Approximate values: calculated results with some random noise added.

The pairing energy (positive means attraction) for (C_O-Liᵢ)⁺⁴ formed from C_O⁺³ + Liᵢ⁺¹ that approximate DFT-HSE06 assigns to a C dopant on an O site next to Li in an interstitial position in monoclinic Ga₂O₃ (remark: the host may rearrange around C_O–Li_i(+4)) is about -0.93 eV.
In the approximate DFT-r2SCAN description of a F dopant on an O site next to a N dopant on an O site in θ-Al₂O₃ (C2/m), the pairing energy (positive means attraction) for (F_O-N_O)⁺¹ formed from F_O⁺¹ + N_O⁰ is about 0.61 eV.
Next is a B dopant on a Si site next to a Ge dopant on a Si site in beta-Si₃N₄, where approximate PBE0 puts the pairing energy (positive means attraction) for (B_Si-Ge_Si)⁰ formed from B_Si⁰ + Ge_Si⁰ at 0.41 eV.
Density functional theory with approximate DFT-HSE06 puts the pairing energy (positive means attraction) for (F_O-Hᵢ)⁺² formed from F_O⁺¹ + Hᵢ⁺¹ for F on O's site next to interstitial H in alpha-SnO (P4/nmm) at -0.35 eV.
The approximate DFT-HSE06 result for the pairing energy (positive means attraction) for (Nb_Ti-Y_Ti)⁺¹ formed from Nb_Ti⁺¹ + Y_Ti⁰ of a Nb dopant on a Ti site next to an Y dopant on a Ti site in anatase TiO₂ is about -0.41 eV.
According to approximate DFT-r2SCAN, the pairing energy (positive means attraction) for (C_Al-V_Al)⁰ formed from C_Al⁺¹ + V_Al⁻¹ for a C dopant on an Al site next to the Al vacancy in alpha-Al₂O₃ (R3̄c) (remark: v_Al can rearrange into a lower defect) equals about 1.69 eV.
The predicted pairing energy (positive means attraction) for (In_Ga-V_As)⁺¹ formed from In_Ga⁰ + V_As⁺¹ for an In dopant on a Ga site next to the As vacancy in zinc-blende GaAs (F4̄3m) (remark: v_As can rearrange into a lower defect), using approximate DFT-r2SCAN, is about 0.8 eV.
If you need the pairing energy (positive means attraction) for (Ge_Si-Pt_Si)⁺¹ formed from Ge_Si⁰ + Pt_Si⁺¹ for Ge on Si's site next to Pt on Si's site in diamond cubic Si (Fd-3m), approximate DFT-HSE06 gives -0.39 eV.
Here the pairing energy (positive means attraction) for (V_O-Hᵢ)⁺¹ formed from V_O⁰ + Hᵢ⁺¹ for the O vacancy next to H in an interstitial position in monoclinic HfO₂ (P2₁/c) (remark: the atom fills the vacancy) is given by approximate PBE0 as about 2.90 eV.
When a Ga dopant on a Si site next to a P dopant on a Si site in alpha-quartz SiO₂ (remark: the host may rearrange around Ga_Si–P_Si(-2)) is treated with approximate DFT-HSE06, the pairing energy (positive means attraction) for (Ga_Si-P_Si)⁻² formed from Ga_Si⁻¹ + P_Si⁻¹ is -0.06 eV.
Within the approximate DFT-HSE06 approximation, the pairing energy (positive means attraction) for EF at the CBM for a Te dopant on an As site next to H in an interstitial position in CuAu-I ordered In₀.₅Ga₀.₅As (P4̄m2, an ordered alloy) (remark: the host may rearrange around Te_As–H_i(0)) takes the value -0.3 eV.
Note on a Sb dopant on a Ge site next to a Sb dopant on a Ge site in rutile GeO₂: pairing energy (positive means attraction) for (Sb_Ge-Sb_Ge)⁺² formed from Sb_Ge⁺¹ + Sb_Ge⁺¹ with approximate PBE0 is about -0.4 eV.
Next is a C dopant on a N site next to a Mg dopant on a Si site in beta-Si₃N₄ (P6₃/m) (remark: C_N–Mg_Si can rearrange into a lower defect), where approximate DFT-r2SCAN puts the pairing energy (positive means attraction) for (C_N-Mg_Si)⁰ formed from C_N⁺¹ + Mg_Si⁻¹ at 0.73 eV.
At the approximate DFT-HSE06 level, the pairing energy (positive means attraction) for (F_O-N_O)⁰ formed from F_O⁺¹ + N_O⁻¹ for a F dopant on an O site next to a N dopant on an O site in monoclinic HfO₂ is about 0.45 eV.
